{"compound": "LiH₂SeI", "space_group": "Pmma, orthorhombic", "method": "ML-HSE06 hybrid DFT", "estimated minimum direct band gap [eV]": 4.4}
{"compound": "In(IO₃)(TeO₄)", "space_group": "P1, triclinic", "method": "ML-r2SCAN meta-GGA", "estimated minimum direct band gap [eV]": 3.4}
{"compound": "Rb₃Bi₂Cl₆F₃", "space_group": "P-3m1, trigonal", "method": "ML-r2SCAN+rVV10", "estimated minimum direct band gap [eV]": 3.7}
{"compound": "Ga₄SnSe₇", "space_group": "Pmn2₁, orthorhombic", "method": "ML-HSE06 hybrid DFT", "estimated minimum direct band gap [eV]": 2.8}
{"compound": "BeFeTe₂", "space_group": "P-4m2, tetragonal", "method": "ML-r2SCAN+rVV10", "estimated minimum direct band gap [eV]": 0.9}
{"compound": "K3Y2AcSe6", "space_group": "C2/m", "method": "ML-HSE06 hybrid DFT", "estimated minimum direct band gap [eV]": 3.4}
{"compound": "Ga3CrO6", "space_group": "R-3", "method": "ML-r2SCAN+U", "estimated minimum direct band gap [eV]": 3.4}
{"compound": "Cd3IrO6", "space_group": "R-3c", "method": "ML-r2SCAN meta-GGA", "estimated minimum direct band gap [eV]": 0.6}
{"compound": "Ag₃AlHfO₅", "space_group": "Pc, monoclinic", "method": "ML-r2SCAN meta-GGA", "estimated minimum direct band gap [eV]": 1.2}
{"compound": "K₁₀Zn₄Ge₄S₁₇", "space_group": "P-4b2, tetragonal", "method": "ML-HSE06 hybrid DFT", "estimated minimum direct band gap [eV]": 3.4}
{"compound": "Zn₂SeS", "space_group": "R3m, rhombohedral", "method": "ML-r2SCAN+rVV10", "estimated minimum direct band gap [eV]": 2.0}
{"compound": "Nd₂TiRuO₆", "space_group": "C2/c, monoclinic", "method": "ML-HSE06 hybrid DFT", "remark": "4f levels left out", "estimated minimum direct band gap [eV]": 2.5}
{"compound": "C₂₈H₂₆CuN₄O₁₀", "space_group": "P-1, triclinic", "method": "ML-r2SCAN+rVV10", "estimated minimum direct band gap [eV]": 1.8}
{"compound": "Sr₂CdGe₃Mo₃O₁₅", "space_group": "C2/m, monoclinic", "method": "ML-GW (G0W0@r2SCAN)", "estimated minimum direct band gap [eV]": 1.6}
{"compound": "LiSr₂NSe", "space_group": "P4/mmm, tetragonal", "method": "ML-r2SCAN meta-GGA", "estimated minimum direct band gap [eV]": 0.7}
{"compound": "C₁₇H₁₇CsO₃", "space_group": "P-1, triclinic", "method": "ML-HSE06 hybrid DFT", "estimated minimum direct band gap [eV]": 4.6}
{"compound": "CaCuSe4O10", "space_group": "P-1", "method": "ML-r2SCAN+U", "estimated minimum direct band gap [eV]": 2.3}
{"compound": "Ba₂SiF₈", "space_group": "C2/m, monoclinic", "method": "ML-HSE06 hybrid DFT", "estimated minimum direct band gap [eV]": 9.1}
{"compound": "Zn6Cr7PtO24", "space_group": "Cc", "method": "ML-r2SCAN+U", "estimated minimum direct band gap [eV]": 0.6}
{"compound": "Si14H13BClF2N3O", "space_group": "P-1", "method": "ML-HSE06 hybrid DFT", "estimated minimum direct band gap [eV]": 3.0}
{"compound": "CaTa₂Se₆", "space_group": "P-1, triclinic", "method": "ML-HSE06 hybrid DFT", "estimated minimum direct band gap [eV]": 1.2}
{"compound": "Ra₂MgWO₆", "space_group": "I4/mmm, tetragonal", "method": "ML-r2SCAN+U", "estimated minimum direct band gap [eV]": 3.4}
{"compound": "C14H12P2O8", "space_group": "P-1", "method": "ML-HSE06 hybrid DFT", "estimated minimum direct band gap [eV]": 4.0}
{"compound": "Cs₂CO₃", "space_group": "P2₁/c, monoclinic", "method": "ML-HSE06 hybrid DFT", "estimated minimum direct band gap [eV]": 5.2}